Rough figures, taken from calculations and perturbed at random

At the approximate HSE06 hybrid DFT level, the F interstitial adjacent to a Nb-on-Zr substitution in baddeleyite (zirconia) (remark: Nb_Zr–F_i can rearrange into a lower defect) shows a donor level (+1/0) above Ev of 0.83 eV.
According to approximate HSE06 hybrid DFT, the N interstitial adjacent to a P-on-Si substitution in 4H-silicon carbide (remark: N_i can rearrange into a lower defect) has an association energy (isolated defects minus complex) for P_Si^+1 + N_i^+1 → (P_Si-N_i)^+2 of -0.47 eV.